Predictions of a model fitted to DFT for possibly hypothetical materials (not simulated directly).

When La₃Ge₂Sb₂P₂Pt₉ in P1̄, No. 2 is calculated with ML-DFT-r2SCAN, the second-order elastic constant C13 is 108 GPa.

We ran ML-DFT-r2SCAN on Sr₂Y₃In₆ in P6̄2m, No. 189 and found that its second-order elastic constant C13 is 29 GPa.

When Ru₂GeP in Pmmm, No. 47 is calculated with ML-DFT-r2SCAN, the second-order elastic constant C13 is 148 GPa.

When Gd₂(HPO₃)₃ in P6₃/m, No. 176 is calculated with ML-DFT-r2SCAN, the second-order elastic constant C13 is 21 GPa.